{"compound": "amorphous Hf57La27Te16 oxide", "method": "ML-r2SCAN+rVV10", "remark": "a learned potential made the glass", "mass per unit volume [g cm⁻³]": 7.68}
{"compound": "Ti2Pt9Ba", "space_group": "P4/mmm", "method": "ML-DFT (r2SCAN)", "bulk modulus B_0 [GPa]": 179}
{"compound": "Ba3Cu2Ga3", "space_group": "P4/mbm", "method": "ML-DFT (r2SCAN)", "plasma energy ħω_p [eV]": 2.69}
{"compound": "C2H5AgN2O5", "space_group": "P-1", "method": "ML-r2SCAN+rVV10", "formation enthalpy [eV atom⁻¹]": -0.46}
{"compound": "ZnS (001) contacted by Au5Sn", "method": "ML-DFT (r2SCAN)", "specific interface energy γ_i [J m-2]": 0.51}
{"compound": "AlN (0001) contacted by Pd2Ga", "method": "ML-r2SCAN with HSE06 band edges", "remark": "this method failed a lab check", "φ_Bn [eV]": 2.57}
{"compound": "YWN3", "space_group": "P2_1/m", "system": "Li_i, under the most favorable growth conditions for the defect", "method": "ML-r2SCAN with HSE06 band edges", "remark": "further charges may be stable", "defect formation energy E^f for a mid-gap Fermi level [eV]": -0.20}
{"compound": "Ca3As2S6", "space_group": "P-1", "method": "ML-DFT (r2SCAN)", "static dielectric constant": 12.3}
{"compound": "Cu6SnWS8", "space_group": "F-43m", "system": "Co on Sn's site", "method": "ML-r2SCAN with HSE06 band edges", "remark": "further charges may be stable", "(1-/0) level relative to the valence band maximum [eV]": 0.72}
{"compound": "Cu2CdSiTe2Se2", "space_group": "Fmm2", "system": "P_Si", "method": "ML-hybrid DFT (HSE06)", "remark": "further charges may be stable", "(0/1+) level relative to the valence band maximum [eV]": 0.79}
{"compound": "Ru (0001)/TaN-ended Ta2N (11−21) interface", "method": "ML-r2SCAN+rVV10", "remark": "this method failed a lab check", "interfacial work of separation [J m-2]": 4.96}
{"compound": "K2PdBr4", "space_group": "P4/mmm", "method": "ML-r2SCAN and r2SCAN+rVV10", "electronic contribution to the dielectric constant": 3.09}